Estimated by a model fitted to DFT

{"formula": "monoclinic HfO2", "case": "Li interstitial paired with a N interstitial", "xc": "ML-HSE06", "binding energy (positive if they attract) (Fermi level at the conduction band's bottom) [eV]": 0.75}
{"formula": "θ-Al2O3", "case": "substitutional Li on the Al site next to H at an interstitial site", "xc": "ML-predicted HSE06", "energy gain upon Li_Al(-2) + H_i(+1) → Li_Al–H_i(-1) [eV]": 1.97}
{"formula": "Hf0.5Zr0.5O2 in hafnia's polar orthorhombic form, with Hf and Zr in alternate (001) planes", "case": "nearest-neighbor pair of silicon substituting for oxygen and gallium on the hafnium site", "xc": "estimated HSE06", "binding energy (positive if they attract) (between neutral defects) [eV]": 3.82}
{"formula": "BN", "sg": "F-43m", "case": "Pd migration by the interstitial mechanism, zinc-blende, charge 0", "xc": "surrogate r2SCAN", "rate-limiting migration barrier [eV]": 1.1}
{"formula": "2H-MoS2", "sg": "P63/mmc", "case": "nearest-neighbor pair of an extra, interstitial Cu atom and Cu in place of one Mo atom", "xc": "ML-predicted HSE06", "binding energy (positive if they attract) (Fermi level at the valence band's top) [eV]": 0.65}
{"formula": "YF3", "sg": "Pnma", "case": "S migration by the interstitial mechanism, orthorhombic, charge +2", "xc": "ML-r2SCAN", "migration barrier [eV]": 1.23}
{"formula": "4H-SiC", "sg": "P63mc", "case": "one F atom in place of a host C atom and Al substituting for Si side by side", "xc": "estimated HSE06", "remark": "shallow levels aren't counted", "location of ε(+2/0) above the valence band edge [eV]": 1.56}
{"formula": "wurtzite GaN", "case": "substitutional Li on the Ga sublattice next to Te replacing a N atom", "xc": "ML-estimated HSE06", "binding energy of the -1 complex [eV]": 2.06}
{"formula": "CaF2", "sg": "Fm-3m", "case": "P substituting for F and interstitial Mn on neighbouring sites", "xc": "estimated HSE06", "remark": "shallow levels aren't counted", "transition level above valence band (+6/+5) [eV]": 2.22}
{"formula": "α-quartz SiO2", "case": "B on Si's site next to Cd on Si's site", "xc": "ML-HSE06", "binding energy (attraction positive) for B_Si(-1) + Cd_Si(-2) → B_Si–Cd_Si(-3) [eV]": -1.57}
{"formula": "anatase TiO2", "sg": "I41/amd", "case": "interstitial K beside a S atom occupying an O site", "xc": "ML-predicted HSE06", "remark": "shallow levels aren't counted", "distance of the +5/+3 level below the conduction band [eV]": 1.72}
{"formula": "rutile SnO2", "sg": "P42/mnm", "case": "Ag on Sn's site next to Te on O's site", "xc": "ML-predicted HSE06", "complex binding energy, Ag_Sn(-2) + Te_O(0) → Ag_Sn–Te_O(-2) [eV]": 1.66}